Approximate values from a learned model for known or invented materials:

When amorphous Ta0.9Be0.1O2.01N0.22 on monolayer MoSe2 is calculated with ML-r2SCAN with hybrid band edges (remark: a learned potential made the glass; this method failed a lab check), the electron barrier is 0.59 eV. When a GaN channel with an amorphous La0.9Y0.1O0.91N0.39 dielectric is calculated with ML-r2SCAN with hybrid band edges (remark: a learned potential made the glass; this method failed a lab check), the electron barrier is 0.52 eV. We ran ML-r2SCAN with hybrid band edges on a 4H-SiC channel with an amorphous Er0.7Si0.3O1.65 dielectric (remark: a learned potential made the glass; this method failed a lab check; 4f levels left out) and found that its electron barrier is 1.04 eV. We ran ML-r2SCAN with hybrid band edges on a GaN channel with an amorphous Nb0.7Al0.3O2.2 dielectric (remark: a learned potential made the glass; this method failed a lab check) and found that its electron barrier is 1.09 eV.